These calculated values have been blurred a little, so none is exact

approximate HSE06 run on 4H-SiC, nearest-neighbour pair of N at a site normally held by C and B substituting for C finished: association energy for B_C(-1) + N_C(+1) → B_C–N_C(0) = 0.66 eV
approximate HSE06 run on α-Al2O3, single Cu interstitial next to the Zn_Al substitutional defect (remark: Zn_Al–Cu_i can rearrange into a lower defect) finished: binding energy (positive if they attract) (between neutral defects) = 7.59 eV
approximate HSE06 run on HfO2 (Pca21), nearest-neighbor pair of interstitial H and F replacing an O atom finished: binding energy of the neutral pair = 3.21 eV
approximate HSE06 run on quartz (SiO2) (P3221), one N atom in place of a host O atom as a nearest neighbour of substitutional B on the Si site finished: binding energy (positive if they attract) (B_Si(0) + N_O(0) → B_Si–N_O(0)) = 1.5 eV
approximate HSE06 run on β-Ga2O3, Ge on Ga's site next to In on Ga's site finished: binding energy (positive if they attract) (Fermi level at the conduction band's bottom) = 0.15 eV
approximate HSE06 run on diamond cubic Si (Fd-3m), complex of the F interstitial and the Sn-on-Si substitution at nearest-neighbour separation finished: binding energy for Sn_Si(0) + F_i(-1) → Sn_Si–F_i(-1) = 0.29 eV
approximate HSE06 run on Hf0.5Zr0.5O2 in hafnia's polar orthorhombic form, with Hf and Zr in alternate (001) planes, Y in place of one Zr atom beside Y replacing a Hf atom (remark: the host may rearrange around Y_Hf–Y_Zr(+2); the host may rearrange around Y_Hf(+1); the host may rearrange around Y_Zr(+1)) finished: binding energy (positive if they attract) (Y_Hf(+1) + Y_Zr(+1) → Y_Hf–Y_Zr(+2)) = 0.79 eV
approximate HSE06 run on In0.5Ga0.5As, with In and Ga in alternate (001) planes (the real alloy is mostly random), Si on Ga's site next to a vacancy of In (remark: Si_Ga–v_In can rearrange into a lower defect; v_In can rearrange into a lower defect) finished: pair binding energy (Si_Ga(+1) + v_In(-1) → Si_Ga–v_In(0)) = 0.55 eV